Estimated by a model fitted to DFT

{"compound": "wurtzite aluminium nitride", "system": "interstitial argon (Ar_i) diffusion, neutral charge state", "method": "ML-r²SCAN", "migration barrier [eV]": 0.98}
{"compound": "Sc2O3", "space_group": "Ia-3", "system": "As migration by the interstitial mechanism, bixbyite, charge +3", "method": "ML-HSE", "migration barrier [eV]": 2.03}